Estimates, from a fitted model

For each compound: ML-estimated formation enthalpy [eV/atom]; ML-estimated melting point T_m [K]; ML-estimated polycrystalline bulk modulus [GPa]; ML-estimated volume per atom [Å^3]
dimagnesium carbide (Mg2C): -0.06 1838 98 13.51
Ce0.8Nd0.2O1.85: -3.79 2688 185 13.84
Ni3SeO6: -1.17 1623 152 10.44
CeIn intermetallic: -0.58 1500 52 29.7
Mg7Sb2O12: -2.68 2250 157 10.41
chromium diarsenide (CrAs2): -0.22 1324 121 16.08
rubidium rhenium sulfide (RbReS4): -0.68 878 14.9 27.1
Sb2Nb3S6: -0.94 1496 85 20.4
Zn2GeK2O5: -1.96 1452 70 14.88
Fe2S3: -0.54 1193 62 15.86
CuO1.4S0.6: -0.89 860 62 12.80
Y3BrO4 (space group Cmcm): -3.71 2334 97 16.79
Cs2KAu3I8: -0.75 678 12.7 41.2
nickel indium selenide (Ni2InSe) (space group Fm-3m): -0.34 1154 98 15.56
Gd3Te4: -1.61 1850 53 30.6
YbAl1.99In0.01: -0.45 1572 76 20.7
Cr3Rh: -0.04 1792 195 12.76
PtSi3: -0.19 1145 138 15.85
NaCSO (space group R3m): -1.08 628 21.3 17.02
rubidium potassium lutetium chloride (Rb2KLuCl6): -2.45 1103 18.5 32.3
Y2ErCl3O3: -3.48 1724 75 17.32
ytterbium germanide (YbGe): -0.81 1538 70 22.5
tantalum chromium copper oxide (Ta2CrCuO9): -2.30 1430 95 12.99
Lu5Ga3: -0.60 1560 70 24.0